# Surrogate-model predictions for materials that may not exist

Crystal & Symmetry & System & Theory & Remark & Result \\
\hline
rhombohedral MgNi₃S₄ & R3̄m, rhombohedral & - & ML-r2SCAN+rVV10 & without LO-TO splitting & ω_max(Γ) 371 1/cm \\
monoclinic BaS₆Sr₂ & C2/c, monoclinic & - & ML-r2SCAN+rVV10 & - & heat of formation -1.7 eV atom⁻¹ \\
amorphous HfO₂ with a crystalline W₃ZrN₄ overlayer, with 2 O/nm² at the interface & - & - & ML-DFT (r2SCAN) & a learned potential made the glass & work of adhesion Wad for rigid separation 2.5 J/m² \\
hexagonal AcCoNi₄(0001) surface & P6̄m2, hexagonal & - & ML-DFT (r2SCAN) & - & electron work function 3.4 eV \\
non-crystalline Zr₀.₆₄Y₀.₂₃Sr₀.₁₃O₁.₇₅₅ & - & - & ML-r2SCAN+rVV10 & a learned potential made the glass & density ρ 5.2 g/cm^3 \\
InAs₁₋ₓPₓ (x = 0.5)/Cd₀.₄₃₇₅Mg₀.₅₆₂₅S₀.₃₇₅Se₀.₆₂₅ heterojunction on a (001) MgSe substrate & - & - & ML-HSE06 + SOC & this method failed a lab check & conduction band lineup (Cd₀.₄₃₇₅Mg₀.₅₆₂₅S₀.₃₇₅Se₀.₆₂₅ measured from InAs₀.₅P₀.₅) 0.5 eV \\
CuPN₂(101) [I4̄2d]/Y₂O₃(110) [Ia3̄] & - & - & ML-r2SCAN+rVV10 & this method failed a lab check & ideal work of separation (W_sep) 1.9 J/m² \\
YB₆(110) [Pm3̄m]/BaCu₄S₃(010) [Cmcm] stack, lattice match 2 & - & - & ML-r2SCAN+rVV10 with HSE06 band edges & this method failed a lab check & electron barrier height 0.0 eV \\
a-Co₀.₆₇Si₀.₂₂P₀.₁₁ & - & - & ML-DFT (r2SCAN) & a learned potential made the glass; the modulus is about 15% above a fully relaxed glass's & Young's modulus (Y) 184 GPa \\
orthorhombic Hf₃Sb & Cmcm, orthorhombic & - & ML-DFT-PBEsol & - & heat of formation -0.4 eV atom⁻¹ \\
K2CdSn & Cmcm & (100) surface & ML-DFT (r2SCAN) & - & E_vac − E_VBM 1.9 eV \\
non-crystalline yttrium strontium oxynitride (Sr/(Y+Sr) = 0.07, N/(N+O) = 0.48) & - & - & ML-r2SCAN+rVV10 & a learned potential made the glass & E_form -2.6 eV atom⁻¹ \\
triclinic BeMgSe₉Te₂Ti₂ & P1, triclinic & - & ML-r2SCAN+rVV10 & - & electron band mass 1.0 m_e \\
Ir(111) [Fm3̄m]/RuAl(100) [Pm3̄m] & - & - & ML-r2SCAN+rVV10 & this method failed a lab check & ideal work of separation (W_sep) 5.8 J/m² \\
YF3 & P-3c1 & Zr on Y's site & an ML model of the study of a defect (r2SCAN, against HSE06's band edges) & further charges may be stable & defect formation energy at mid-gap under the most favorable growth conditions -1.3 eV \\
non-crystalline tellurium aluminum oxynitride (Al/(Te+Al) = 0.48, N/(N+O) = 0.18) & - & - & ML-r2SCAN with HSE06's shift & a learned potential made the glass; this method failed a lab check & estimated Tauc gap 3.5 eV \\
non-crystalline yttrium silicon magnesium oxynitride (Si/(Y+Si+Mg) = 0.4, Mg/(Y+Si+Mg) = 0.19, N/(N+O) = 0.23) & - & - & an ML model of a learned potential & - & density ρ 3.9 g/cm^3 \\
Pb(001)–PdCoO₂(011̄2) (delafossite type) interface & - & - & ML-r2SCAN+rVV10 & this method failed a lab check & separation work 1.2 J/m² \\
BaCaSnTe3 & F-43m & - & ML-HSEsol & without LO-TO splitting & ω_max(Γ) 162 1/cm \\
a-Fe₀.₇₃Nb₀.₁₄C₀.₁₃ & - & - & ML-DFT (r2SCAN) & a learned potential made the glass & E_form 0.2 eV atom⁻¹ \\
triclinic Be₃HgO₄ & P1, triclinic & - & ML-DFT (r2SCAN) & - & electron band mass 0.5 m_e \\
Fm-3m Pt(111) on P2/c GdTaO4(001), fit 3 & - & - & ML-r2SCAN+rVV10 with HSE06 band edges & this method failed a lab check; 4f levels left out & electron barrier height 2.1 eV \\
CaAl₂ on an AlGaN₂(0001) substrate & - & - & ML-DFT (r2SCAN) & - & interface energy E_int 0.4 J/m² \\
cubic Pt₄Si₄Ti₃V(210) surface & P4̄3m, cubic & - & ML-DFT (r2SCAN) & - & electron work function 4.4 eV \\
monoclinic CsLaO₁₂P₄ & P2₁, monoclinic & Si_{P} & ML-hybrid DFT (HSE06) & further charges may be stable & (0/−1) defect level above the top of the valence band 1.4 eV \\
orthorhombic Cu₈GeS₆ & Pna2₁, orthorhombic & V_{Cu} & ML-r2SCAN with HSE06 band edges & further charges may be stable & (0/−1) defect level above the top of the valence band 0.0 eV \\
AlSb(110) [F4̄3m] on Ca₄P₂O(001) [I4/mmm] & - & - & ML-r2SCAN+rVV10 with HSE06 band edges & - & valence band lineup (AlSb measured from Ca₄P₂O) 0.7 eV \\
orthorhombic AgAlBi₂Cs₂ & Ibam, orthorhombic & - & ML-r2SCAN+rVV10 & - & hole effective mass mh* 0.5 m_e \\
orthorhombic MoN₆Th₃(021) surface & Cmc2₁, orthorhombic & from the bulk band edges & ML-hybrid DFT (HSE06) & - & E_vac − E_VBM 4.7 eV \\
trigonal AmBr₂(011̄3) surface & P3̄m1, trigonal & - & ML-r2SCAN+rVV10 & - & E_vac − E_VBM 3.6 eV \\
tetragonal As₂KTa & P4̄m2, tetragonal & - & ML-DFT (r2SCAN) & - & r2SCAN electronic dielectric constant 10 \\
monoclinic MgMnO₆Y₂ & P2₁/c, monoclinic & - & ML-r2SCAN+U and HSE06 & - & static dielectric constant ε0 16 \\